Estimated by a model fitted to DFT

When Ag substituting for Hf neighboring Ba substituting for Hf (AgHf–BaHf) in m-hafnium dioxide is calculated with ML-DFT-HSE06 (remark: shallow levels aren't counted), the (4−/5−) defect level below the bottom of the conduction band is 2.88 eV.